Predictions of a model fitted to DFT for known or invented materials (not first-principles results).

an ML model of a dielectric-dependent hybrid + spin-orbit coupling run on interface of strontium zirconate with SrHf0.25Sn0.75O3 on a (001) SrTiO3 substrate (remark: this method failed a lab check) finished: band offset CBM(SrHf0.25Sn0.75O3) − CBM(SrZrO3) = -0.47 eV
ML-r²SCAN+rVV10 run on trigonal Bi2PbMg2 in P-3m1 finished: ΔEf = -0.18 eV atom⁻¹
ML-HSE06 run on tetragonal GaLiSiS4 in I-4, point defect C(S) (remark: further charges may be stable) finished: charge-state transition level (+1/0) referenced to the VBM = 1.21 eV
ML-HSE06 run on monoclinic PtSeS in C2/m finished: optical permittivity ε_opt = 12.0
ML-r²SCAN run on orthorhombic Nb3Ti3Sb2 in Pmm2 finished: ΔEf = -0.36 eV atom⁻¹
ML-r²SCAN run on monoclinic Ba20Sb8O39 in C2 finished: shear modulus μ = 40.6 GPa
ML-r²SCAN run on monoclinic CdSbO2N in P21/m finished: effective mass of holes = 1.48 m_e
ML-r²SCAN+rVV10 run on glassy HfSiZrOxNy (Hf:Si:Zr = 83:12:5, O:N = 56:44) (remark: a learned potential made the glass) finished: gravimetric density = 9.08 g/cm3
ML-r²SCAN+rVV10 run on monoclinic PaNa2Br7 in C2/c finished: ΔEf = -1.63 eV atom⁻¹
ML-r²SCAN with hybrid band edges run on amorphous Ga0.8Hf0.2O1.6 on Si (remark: a learned potential made the glass; this method failed a lab check) finished: CBO (Ga0.8Hf0.2O1.6 relative to Si) = -0.08 eV
ML-HSE06 run on amorphous Sb82Ti10Sc8 oxynitride with 6% N (remark: a learned potential made the glass) finished: estimated gap with tail states = 3.14 eV
ML-r²SCAN run on orthorhombic Mo2YbKO8 in Pbcn finished: average electron effective mass = 42 m_e
ML-HSE06 run on tetragonal SnCuLa2O6 in P42/mnm finished: estimated band gap = 3.10 eV
ML-r²SCAN with HSE06 band edges run on AlGaAs2 (001)–ZrNi2Si2 interface (remark: this method failed a lab check) finished: Schottky barrier to the conduction band = 0.97 eV
ML-HSE06 + spin-orbit coupling run on interface of InGaAs (In content 12.5%) with InAlP (In content 81.25%) on a (110) InP substrate (remark: this method failed a lab check) finished: band offset CBM(In0.8125Al0.1875P) − CBM(In0.125Ga0.875As) = 0.50 eV
ML-r²SCAN run on alumina covered by crystalline HfTl (remark: a learned potential made the glass) finished: work of separation W_sep without relaxation = 2.05 J m⁻²
ML-r²SCAN+rVV10 with HSE06 band edges run on orthorhombic cobalt sulfarsenide (100) on an orthorhombic silver metasilicate (011) substrate finished: band offset VBM(CoAsS) − VBM(Ag2SiO3) = 0.48 eV
ML-r²SCAN+rVV10 run on Cu2HfRuS5 in P63/mmc, (10-12) surface finished: specific surface energy = 0.77 J m⁻²
ML-HSE06 run on TlMnO4 in Pnma finished: optical permittivity ε_opt = 4.19
ML-r²SCAN with HSE06 band edges run on Ca2PO3N in Pnma, La on Ca's site, in the growth that favours it most (remark: further charges may be stable) finished: formation energy with the Fermi level at midgap = 0.46 eV
ML-DD-RSH-CAM run on monoclinic NiLaSrAsO6 in C2/c, point defect Pm(Ni) (remark: further charges may be stable; 4f levels left out) finished: charge-state transition level (+1/0) referenced to the VBM = 4.96 eV
ML-HSE06 run on orthorhombic ordered Sn0.5Ge0.5O2 in Cmmm, point defect H(i) (remark: further charges may be stable) finished: charge-state transition level (+1/0) referenced to the VBM = 2.98 eV
ML-HSE06 + spin-orbit coupling run on interface of InAsSb (Sb content 6.25%) with aluminum arsenide on a (001) In0.9375Al0.0625As substrate (remark: this method failed a lab check) finished: band offset VBM(InAs0.9375Sb0.0625) − VBM(AlAs) = 0.33 eV
ML-r²SCAN run on triclinic LaRb2P2O7 in P-1 finished: average electron effective mass = 11.9 m_e